{"compound": "hexagonal Zr (0001)/rhombohedral NaN3 (01-12) interface", "method": "ML-r2SCAN+rVV10 with HSE06 band edges", "remark": "this method failed a lab check", "electron barrier [eV]": 1.72}
{"compound": "monoclinic Ta2Te3 (20-1)/cubic AgI (100) interface, fit 2", "method": "ML-r2SCAN+rVV10 with HSE06 band edges", "remark": "this method failed a lab check", "electron barrier [eV]": 1.64}
{"compound": "I41/amd YSi2(101) on Pnma GeSe(100)", "method": "ML-r2SCAN+rVV10 with HSE06 band edges", "remark": "this method failed a lab check", "electron barrier [eV]": 0.52}
{"compound": "I41md NbP(101) on Cc Cu2GeS3(010)", "method": "ML-r2SCAN+rVV10 with HSE06 band edges", "remark": "this method failed a lab check", "electron barrier [eV]": 0.44}
{"compound": "cubic YPt2 (100)/cubic HfO2 (111) interface", "method": "ML-r2SCAN+rVV10 with HSE06 band edges", "remark": "this method failed a lab check", "electron barrier [eV]": 1.70}
{"compound": "Fm-3m LaSe(100) on Ia-3 Gd2O3(110)", "method": "ML-r2SCAN+rVV10 with HSE06 band edges", "remark": "this method failed a lab check; 4f levels left out", "electron barrier [eV]": 0.84}
{"compound": "P63/mmc Hf(10-10) on Cm B4C(010)", "method": "ML-r2SCAN+rVV10 with HSE06 band edges", "remark": "this method failed a lab check", "electron barrier [eV]": 2.13}
{"compound": "tetragonal In (001)/orthorhombic AgCd2GaS4 (100) interface, fit 2", "method": "ML-r2SCAN+rVV10 with HSE06 band edges", "remark": "this method failed a lab check", "electron barrier [eV]": 0.59}
{"compound": "hexagonal MoP (10-10)/cubic AlP (110) interface", "method": "ML-r2SCAN+rVV10 with HSE06 band edges", "remark": "this method failed a lab check", "electron barrier [eV]": 0.57}
{"compound": "orthorhombic CuSe2 (010)/orthorhombic InGaN2 (010) [wurtzite (10-10)] interface", "method": "ML-r2SCAN+rVV10 with HSE06 band edges", "remark": "this method failed a lab check", "electron barrier [eV]": 0.23}
{"compound": "Fm-3m VN(100) on P4/nmm BiOI(001)", "method": "ML-r2SCAN+rVV10 with HSE06 band edges", "remark": "this method failed a lab check", "electron barrier [eV]": -0.63}
{"compound": "Im-3m K(110) on I-42d CdSiAs2(110)", "method": "ML-r2SCAN+rVV10 with HSE06 band edges", "remark": "this method failed a lab check", "electron barrier [eV]": 0.50}